Machine-learning estimates, not calculations

With ML-estimated HSE06, we obtain for a Co interstitial defect complexed with a F interstitial defect in zinc-blende SiGe (compositionally ordered alloy) an E_bind for Fermi level at the valence band maximum (energy cost of separating the pair) of -0.01 eV.